Values estimated by a neural network for possibly hypothetical materials:

VPdF6 (P-1), neutral Va(F) center, fluorine chemical potential at its upper limit by ML-r2SCAN+U → E_form 3.49 eV
MgAu2Ga3 (Immm) by ML-r²SCAN → estimated energy gap 0.00 eV
ScPd2Ga/InP(100) by ML-r²SCAN → interface energy per unit area 0.23 J m⁻²
Al6CaBa2O12 (C2), for T = 300 K by ML-r²SCAN → isotopically pure lattice thermal conductivity 3.09 W/mK
MgTiO3(0001) covered by Pb(001) by ML-r2SCAN+rVV10 (remark: this method failed a lab check) → interfacial cleavage energy 0.50 J m⁻²
CoGa3(BO3)4 (P-1), (101) surface, from the bulk band edges by ML-r²SCAN → E_vac − E_VBM 7.90 eV
HfSiNi10S16 (P21/m) by ML-r2SCAN+U → bulk elastic modulus 91 GPa
Ta2Ba4O9 (P2/c) by ML-r²SCAN → bulk elastic modulus 92 GPa
Nb5Sc5Sr4Ra6O30 (P-1) by ML-r²SCAN → modulus of rigidity (G) 89 GPa
TiFeCaN3 (Cmcm) by ML-HSE → estimated energy gap 1.14 eV
AlMg2SbO6 (R3) by ML-r²SCAN → isotope-pure κph at T = 300 K, averaged over directions (BTE, r2SCAN) 15.4 W/mK
PtNaRbP2 (Cmcm), P(i) center by ML-HSE (remark: further charges may be stable) → E(1+/0) - E_VBM 0.28 eV
MgSe0.25Te0.75/CdTe on CdTe(001) by ML-HSE06+SOC (remark: this method failed a lab check) → valence band discontinuity ΔEv (positive if higher in MgSe0.25Te0.75) -0.65 eV
Cu3HfO5 (C2/m) by ML-r²SCAN → ΔHf -1.64 eV per atom
LaSn4S2I6Cl (P21/m) by ML-HSE → optical permittivity ε_opt 6.47
Cd3MgHfGe3As4P4 (Cmcm) by ML-r²SCAN → bulk elastic modulus 66 GPa
AlCoOs2 (Fm-3m), (110) slab by ML-GGA-PBEsol → surface energy per unit area 2.72 J m⁻²
In0.25Al0.5Ga0.25N/AlN heterojunction, (0001) orientation, at the in-plane lattice constant of Al0.1875Ga0.8125N by ML-HSE06+SOC (remark: this method failed a lab check) → valence band discontinuity ΔEv (positive if higher in In0.25Al0.5Ga0.25N) 0.54 eV
CeK2Cl6 (C2/m) by ML-HSE → estimated energy gap 3.21 eV
CoY3O6 (R-3), Co/Y site exchange, charge: 0 by ML-r2SCAN+rVV10 → ΔE for site exchange of a nearby atom pair 2.27 eV
P21/c Bi2O3(010) on Pnma Sb2S3(100) by ML-r2SCAN+rVV10 with HSE06 band edges → valence band discontinuity ΔEv (positive if higher in Bi2O3) -0.78 eV
a-Fe–Zr–B (69 at.% Fe, 8 at.% Zr and 23 at.% B) by ML-r²SCAN (remark: a learned potential made the glass; the modulus is about 15% above a fully relaxed glass's) → Young's modulus E 168 GPa
YSc3O6 (Ia-3), Mg on Y's site by an ML model of the study of a defect (r2SCAN, against HSE06's band edges) (remark: further charges may be stable) → formation energy of the defect with the Fermi level at mid-gap, under growth conditions that favour it -0.05 eV
Mg3Ca3Sr3Ge6N14 (P-1), for T = 300 K by ML-r²SCAN → isotopically pure lattice thermal conductivity 2.97 W/mK